Learned estimates of DFT results for materials that may not exist:

At the ML-r²SCAN with hybrid band edges level, the Zr$_{0.9}$Si$_{0.1}$O$_{2}$/Ge insulator-semiconductor interface (remark: a learned potential made the glass; this method failed a lab check) shows an electron barrier from Ge into Zr$_{0.9}$Si$_{0.1}$O$_{2}$ of 2.3 eV.
According to ML-r²SCAN+rVV10 with HSE06 band edges, BaSb$_{2}$O$_{6}$ (10-11) [P-31m] covered by ZrB$_{12}$ (110) [Fm-3m] (remark: this method failed a lab check) has a Schottky barrier to the conduction band of 0.6 eV.